Task: estimate the ML-r2SCAN result for CsF6SbSn (P3).
Answer: hole effective mass 5.5 m_0

Task: estimate the ML-r²SCAN with hybrid band edges result for amorphous B0.6Ti0.4O1.7 on 3C-SiC (remark: a learned potential made the glass; this method failed a lab check).
Answer: conduction band discontinuity (insulator minus the semiconductor) 1.52 eV

Task: estimate the ML-r²SCAN and r²SCAN+rVV10 result for Ca2AuBr7 (P-1).
Answer: static dielectric constant κ 6.9

Q: What does ML-HSE06 on a learned potential's paths give for lead vacancy hopping in Br3I3OPb4 (C2/c) (ion charge: 2, path: the easiest)?
A: The activation energy for migration is 0.97 eV.

Q: What does ML-r2SCAN give for BaGe2V(1 3 1) surface (Cmcm)?
A: The γ_surf is 0.71 J/m².

Q: What does ML-HSE06 with spin–orbit coupling give for the InAs0.9375P0.0625–Al0.625Ga0.375As0.375Sb0.625 heterointerface on a (001) InP substrate (remark: this method failed a lab check)?
A: The ΔEv (first layer relative to the second layer) is -0.17 eV.

Task: estimate the ML-r²SCAN+rVV10 with HSE06 band edges result for the Ba2ZrS4(110)/Si(111) heterojunction.
Answer: ΔEv (film relative to the substrate) -1.35 eV

Task: estimate the ML-r2SCAN result for Mg19N10SSb2(10-10) surface (P63/mmc).
Answer: valence band maximum below the vacuum level 3.85 eV

Q: What does ML-DD-RSH-CAM give for In on Cd's site in Cu2CdSiTe2Cl2 (Fmm2) (remark: further charges may be stable)?
A: The donor level (0/+1) above Ev is 0.76 eV.

Q: What does ML-r²SCAN+rVV10 give for CaMg4Te5 (C2/m)?
A: The hole effective mass is 0.59 m_0.

Q: What does ML-r²SCAN+rVV10 give for zircon-structured HfSiO4(100) covered by RuAl(110) (remark: this method failed a lab check)?
A: The work of separation is 1.08 J/m².

Task: estimate the ML-r2SCAN result for Cu3Ni3Ir6Pd2Rh4 (R-3m).
Answer: shear modulus G 125 GPa

Q: What does ML-r2SCAN give for the Al host with In solute at T = 750 K?
A: The grain boundary segregation free energy is -0.50 eV.

Task: estimate the ML-HSE06 with spin–orbit coupling result for the In0.5Ga0.5As0.9375Sb0.0625–In0.125Ga0.875Sb heterointerface on a (110) InP substrate (remark: this method failed a lab check).
Answer: ΔEc (second layer relative to the first layer) 0.62 eV

Task: estimate the ML-DD-RSH-CAM result for O vacancy in Ba3MgO4 (Cmmm) (remark: further charges may be stable).
Answer: donor level (0/+1) above Ev 4.15 eV

Q: What does ML-r2SCAN give for Ru5TcV4 (P4/mmm)?
A: The ħω_p is 4.51 eV.

Task: estimate the ML-HSE06 result for substitutional ruthenium on the indium site in InP (indium phosphide) (F-43m) (remark: further charges may be stable).
Answer: donor level (0/+1) above Ev 0.80 eV

Q: What does ML-r²SCAN+rVV10 give for B-terminated aluminium diboride-structured ScB2(0001) covered by Au(001) (remark: this method failed a lab check)?
A: The work of separation is 3.06 J/m².

Q: What does ML-r2SCAN give for amorphous Al0.38Ti0.24Hf0.2Sr0.18O1.63 (remark: a learned potential made the glass)?
A: The low-frequency dielectric constant is 14.3.

Q: What does ML-r²SCAN with HSE06 band edges give for substitutional lanthanum on the barium site in BaMo3O10 (barium trimolybdate) (P21/c) (growth conditions most conducive to defect formation) (remark: further charges may be stable)?
A: The defect formation energy with EF halfway between the VBM and CBM is -0.46 eV.

Task: estimate the ML-r2SCAN result for ordered Mg0.5Zn3.5Cu3O6 (C2221).
Answer: average electron effective mass 0.61 m_0

Q: What does ML-r²SCAN+rVV10 with HSE06 band edges give for TiGe2(010)/NaYS2(0001) (remark: this method failed a lab check)?
A: The Schottky barrier Φn is 2.55 eV.

Task: estimate the ML-r²SCAN+rVV10 result for AuIn2Te4 (P3m1).
Answer: bulk modulus K 32.4 GPa

Q: What does ML-r²SCAN+rVV10 give for HfO3(0 0 1) surface (P21/m)?
A: The valence band maximum below the vacuum level is 7.88 eV.

Task: estimate the ML-r2SCAN result for TlGa2F9 (P321) (at 300 K).
Answer: phonon thermal conductivity of the isotopically pure crystal 2.78 W/m-K

Task: estimate the ML-r²SCAN+rVV10 with HSE06 band edges result for monolayer MoS2 on Ru(11-20) (remark: this method failed a lab check).
Answer: Schottky barrier Φn 0.95 eV

Q: What does ML-r²SCAN+rVV10 with HSE06 band edges give for substitutional magnesium on the yttrium site in YCl3 (yttrium chloride) (P63/m) (remark: further charges may be stable)?
A: The acceptor level (-1/0) above Ev is 1.68 eV.

Task: estimate the ML-HSE06 result for Ga8O16Pd5Re6S24 (Fddd).
Answer: predicted band-gap energy 1.16 eV

Task: estimate the ML-HSE06 with spin–orbit coupling result for Al0.125Ga0.875N/ZnO on Al0.625Ga0.375N(0001) (remark: this method failed a lab check).
Answer: ΔEc (second layer relative to the first layer) -0.57 eV

Task: estimate the ML-HSE06 result for substitutional nitrogen on the oxygen site in ordered Mg0.75Zn0.25O (Pm-3m) (remark: further charges may be stable).
Answer: acceptor level (-1/0) above Ev 1.29 eV

Task: estimate the ML-r2SCAN result for a film of Ag3In on c-BN(110).
Answer: interfacial energy 3.55 J/m²

Q: What does ML-r2SCAN give for Al2V3Se6 (P-3m1)?
A: The predicted band-gap energy is 0.92 eV.